Estimated by a model fitted to DFT

Compound & Theory & Remark & Work of separation [J m⁻²] \\
\hline
P4₂/n Nb₃Si(110) on top of I4/mcm V₅Si₃(101) & surrogate r2SCAN+rVV10 & - & 4.9 \\
Pm3̄m SrMg(110) on top of P4/mbm Nb₃Si₂(100) & surrogate r2SCAN+rVV10 & - & 2.2 \\
I4̄ ZnIn₂Te₄(001) on top of Pm3̄m BaZrO₃(100) & surrogate r2SCAN+rVV10 & - & 0.9 \\
Pmmn Ag₃Sn(100) on top of Pmmn Cu₃Ge(001) & surrogate r2SCAN+rVV10 & - & 2 \\
R3̄c Zr₃O(101̄1) on top of Fd3̄m Si(100) & surrogate r2SCAN+rVV10 & this method failed a lab check: work of separation & 3.5 \\
P4₂/nmc HgI₂(001) on top of 4H SiC(0001)A & surrogate r2SCAN+rVV10 & - & 1.1 \\
Pm3̄m YZn(110) on top of P6/mmm YSi₂(112̄0) & surrogate r2SCAN+rVV10 & - & 2 \\
Fm3̄m Au(100) on top of Fd3̄m HfW₂(111) & surrogate r2SCAN+rVV10 & - & 4.4 \\
Ru(0001) bonded to Mg-ended MgB₂(0001) & surrogate r2SCAN+rVV10 & this method has passed no lab check, and failed one on pairs that react & 3.6 \\
Pnnm FeP₂(010) on top of Cmcm InI(010) & surrogate r2SCAN+rVV10 & - & 0.8 \\
P6₃/mmc Re(0001) on top of F4̄3m InSb(110) & surrogate r2SCAN+rVV10 & this method failed a lab check: work of separation & 2 \\
I4/m Hf₅Te₄(110) on top of F4̄3m GaP(110) & surrogate r2SCAN+rVV10 & this method failed a lab check: work of separation & 0.8 \\